Surrogate-model predictions

## rhombohedral CuInO2(01-12) grown on scheelite ZrGeO4(112)
ML-estimated r2SCAN+rVV10 results
work of interfacial separation: 2.09 J/m²